Surrogate-model predictions

Within ML-estimated r²SCAN+rVV10, Fm-3m TaN(100) on Cmcm NbB(001) is found to have an ideal work of separation (W_sep) of 3.8 J m⁻². TaN (11-20) (P-6m2)/antifluorite Na2Te (111) was studied in ML-estimated r²SCAN+rVV10 (remark: this method failed a lab check: work of separation), where its ideal work of separation (W_sep) equals 1.01 J m⁻². P-3m1 AgScSe2(10-14) on P4/nmm SnO(001) was studied in ML-estimated r²SCAN+rVV10, where its ideal work of separation (W_sep) equals 0.72 J m⁻². Within ML-estimated r²SCAN+rVV10, F-43m SiC(100) on Fm-3m NaBr(100) is found to have an ideal work of separation (W_sep) of 1.07 J m⁻². Within ML-estimated r²SCAN+rVV10, hexagonal Ti2AlC (0001)/trigonal Pr2O2S (0001) (remark: this method failed a lab check: work of separation) is found to have an ideal work of separation (W_sep) of 2.13 J m⁻². Cmcm VB(010) on Pmmn CuTe(001) was studied in ML-estimated r²SCAN+rVV10, where its ideal work of separation (W_sep) equals 2.25 J m⁻². Within ML-estimated r²SCAN+rVV10, Pm-3m YbIn(111) on C2/c CaAl4O7(100) (remark: this method failed a lab check: work of separation) is found to have an ideal work of separation (W_sep) of 1.36 J m⁻². cubic Sc3InN (110)/tetragonal Hf3Te2 (001) was studied in ML-estimated r²SCAN+rVV10, where its ideal work of separation (W_sep) equals 1.22 J m⁻². fcc Pd (110)/trigonal Ni2In3 (01-11) was studied in ML-estimated r²SCAN+rVV10, where its ideal work of separation (W_sep) equals 3.58 J m⁻². Within ML-estimated r²SCAN+rVV10, orthorhombic Pt3Ge2 (101)/rhombohedral RbHoO2 (10-14) (remark: this method failed a lab check: work of separation) is found to have an ideal work of separation (W_sep) of 0.94 J m⁻². hexagonal LaZn5 (11-21)/hexagonal SrPd5 (11-21) was studied in ML-estimated r²SCAN+rVV10, where its ideal work of separation (W_sep) equals 3.78 J m⁻². R3m GeTe(11-20) on F-43m BeSe(110) was studied in ML-estimated r²SCAN+rVV10, where its ideal work of separation (W_sep) equals 0.26 J m⁻².